Surrogate-model predictions for possibly hypothetical materials (not first-principles results)

ML-r2SCAN+rVV10 run on amorphous Zr48Ta43Si9 oxide (remark: a learned potential made the glass) finished: formation energy E_f = -3.30 eV/atom
ML-r2SCAN+rVV10 with HSE06 band edges run on 1L-PtSe2 in contact with Ni(111) (remark: this method failed a lab check) finished: Schottky barrier Φn = 1.12 eV
ML-r2SCAN+rVV10 run on monolayer ZrNCl on WSi2(110) finished: work of adhesion W_adh for rigid separation = 0.38 J/m^2
ML-r2SCAN+rVV10 with HSE06 band edges run on 1L-Bi2Te3 in contact with TaN(100) (remark: this method failed a lab check) finished: Schottky barrier Φn = -0.89 eV
ML-r2SCAN+rVV10 run on P63/m Si3N4(10-10) on Fm-3m PtIn2(111) (remark: this method failed a lab check) finished: work of separation = 1.86 J/m^2
ML-r2SCAN+rVV10 with HSE06 band edges run on Pn-3m SiC2N4(110) on R-3 La4Ti3O12(10-14) finished: ΔEv (film relative to the substrate) = -0.14 eV
ML-HSE06 hybrid DFT run on BeIrBiTe2 (Pca21) finished: estimated band gap Eg = 0.89 eV
ML-r2SCAN+rVV10 run on Ga2Mg2Se3S2 (P-3m1, No. 164), at 300 K finished: isotope-pure lattice thermal conductivity (LTC) = 8.0 W/m-K
ML-r2SCAN+rVV10 run on In2Al2ScTe3 (Pma2, No. 28) finished: plasma energy = 3.33 eV
ML-GW (G₀W₀@HSE06) run on Zn4Se5 (C2, No. 5) finished: estimated band gap Eg = 2.60 eV
ML-r2SCAN meta-GGA run on AlZr2 (I4/mmm, No. 139), paired Al-on-Zr and Zr-on-Al antisites, charge: 0 finished: close anti-site pair energy = 1.13 eV
ML-r2SCAN meta-GGA run on Pd2VBa3O9 (I4, No. 79), (110) facet finished: WF = 4.24 eV
ML-r2SCAN meta-GGA run on Pd3Sb2S8 (P-3m1) finished: ε_elec from r2SCAN = 7.71
ML-r2SCAN+rVV10 run on cubic RuAl(110) on trigonal CaIr2P2(0001) (remark: this method failed a lab check) finished: work of separation = 3.40 J/m^2
ML-r2SCAN meta-GGA run on Y2WN3 (C2/m), (100) surface finished: WF = 2.28 eV
ML-HSE06+SOC run on junction between In0.125Al0.8125Ga0.0625N and Al0.8125In0.1875N on Al0.5Ga0.5N(10−10) (remark: this method failed a lab check) finished: ΔEv (first layer relative to the second layer) = -0.15 eV